A fitted model's guesses for real and hypothetical materials (not calculations).

ML-HSE06 run on ordered Mg0.75Hg0.25O (Cmmm, No. 65), Mg_i (remark: further charges may be stable) finished: transition level above valence band (+1/0) = 2.09 eV
ML-HSE06 run on HgCuAgSiS4 (I-4, No. 82), Pm_Hg (remark: further charges may be stable; 4f levels left out) finished: transition level above valence band (+1/0) = 1.43 eV